Estimated by a model fitted to DFT

With surrogate r²SCAN+rVV10, we obtain for PaAs2(001) (P4/nmm)/PdSe2(001) (Pbca) (remark: this method failed a lab check: work of separation) a work of separation per unit area of 1.01 J/m^2. With surrogate r²SCAN+rVV10, we obtain for Rh2P(111) (Fm-3m)/Rb2O(110) (Fm-3m) (remark: this method failed a lab check: work of separation) a work of separation per unit area of 1.13 J/m^2. Calculations on Ti(0001) on W2B(101) (CuAl2 structure) with surrogate r²SCAN+rVV10 (remark: this method has passed no lab check, and failed one on pairs that react) yield an interface separation energy of 5.79 J/m^2. Calculations on Cu(110) (Fm-3m)/Na2Te(110) (Fm-3m) with surrogate r²SCAN+rVV10 (remark: this method failed a lab check: work of separation) yield a work of separation per unit area of 1.07 J/m^2. With surrogate r²SCAN+rVV10, we obtain for Fm-3m ThN(100) on Cmc21 Bi2SiO5(100) (remark: this method failed a lab check: work of separation) a work of separation per unit area of 3.57 J/m^2. With surrogate r²SCAN+rVV10, we obtain for LaZn5(11-21) (P6/mmm)/HoHg(111) (Pm-3m) a work of separation per unit area of 2.35 J/m^2. With surrogate r²SCAN+rVV10, we obtain for V5Si3(100) (I4/mcm)/Ag2O(100) (Pn-3m) (remark: this method failed a lab check: work of separation) a work of separation per unit area of 5.04 J/m^2. Calculations on Nb21S8(100) (I4/m)/CaO(100) (Fm-3m) with surrogate r²SCAN+rVV10 (remark: this method failed a lab check: work of separation) yield a work of separation per unit area of 1.35 J/m^2. Calculations on SnS(100) (Pnma)/Na2O(111) (Fm-3m) with surrogate r²SCAN+rVV10 yield a work of separation per unit area of 0.3 J/m^2. With surrogate r²SCAN+rVV10, we obtain for NiF2(100) (P42/mnm)/Ca2Si(001) (Pnma) a work of separation per unit area of 1.09 J/m^2. With surrogate r²SCAN+rVV10, we obtain for NbP(103) (I41md)/Mo2B(211) (I4/mcm) a work of separation per unit area of 3.77 J/m^2. With surrogate r²SCAN+rVV10, we obtain for Fm-3m LuS(100) on P-43m Cu3VSe4(110) (remark: this method failed a lab check: work of separation) a work of separation per unit area of 0.88 J/m^2.